formula	functional	remark	ΔE_form [eV atom⁻¹]
amorphous SiNbOx (Si:Nb = 94:6)	ML-r2SCAN+rVV10	a learned potential made the glass	-2.97
amorphous silicon-carbon-nitrogen (69 at.% Si, 10 at.% C and 21 at.% N, 2.268 g/cc)	ML-r2SCAN+rVV10	a learned potential made the glass	-0.09
amorphous Zn0.4In0.31Sn0.21Zr0.08Ox	ML-r2SCAN+rVV10	a learned potential made the glass	-1.87
amorphous Bi59Sn41 oxide	ML-r2SCAN+rVV10	a learned potential made the glass	-1.55
amorphous Ge–Sb–Te–S (15 at.% Ge, 5 at.% Sb, 3 at.% Te and 77 at.% S)	ML-r2SCAN+rVV10	a learned potential made the glass	-0.10
amorphous B44N23C33 at 2.341 g/cm³	ML-r2SCAN+rVV10	a learned potential made the glass	-0.17
amorphous Ni73Mo23B4	ML-r²SCAN	a learned potential made the glass	0.09
amorphous Ga–Sn–Te–S (16 at.% Ga, 8 at.% Sn, 51 at.% Te and 25 at.% S)	ML-r2SCAN+rVV10	a learned potential made the glass	-0.24